Rough figures, taken from calculations and perturbed at random

MgO [Fm-3m], B on Mg's site next to N on O's site; approximate DFT-HSE06; E_bind (B_Mg⁺¹ + N_O⁻¹ → (B_Mg-N_O)⁰, isolated defects minus complex): 1.86 eV
GaP (gallium(III) phosphide), oxygen-sulfur pair (OP–SP); approximate DFT-HSE06 (remark: the host may rearrange around O_P–S_P(0)); E_bind (E_F at midgap, isolated defects minus complex): 0.42 eV
HfZrO4 [Pc], Ta on Hf's site next to a vacancy of O, an ordered alloy; approximate DFT-HSE06; E_bind (neutral defects, isolated defects minus complex): 0.36 eV
orthorhombic HfO₂ (hafnia) [Pca2₁, no. 29], silicon-vacancy pair (SiHf–VO); approximate DFT-HSE06; E_bind (Si_Hf⁻² + Va_O⁻² → (Si_Hf-Va_O)⁻⁴, isolated defects minus complex): 1.16 eV